Surrogate-model predictions

cubic In2O3, In_O-La_In complex by estimated HSE06 (remark: shallow levels aren't counted) -> ε(+3/+1) − E_V 1.96 eV
hexagonal La2O3, C on La's site next to In on La's site by surrogate HSE06 (remark: shallow levels aren't counted) -> transition level above valence band (-6/-7) 5.11 eV
monoclinic HfO2, Sn_Hf-Te_O pair by ML-predicted HSE06 (remark: shallow levels aren't counted) -> thermodynamic 0/-2 level above the valence band 4.53 eV
α-SnO, complex of beryllium substituting for tin and a La_Sn substitution by surrogate HSE06 (remark: shallow levels aren't counted) -> transition level above valence band (+1/-1) 0.28 eV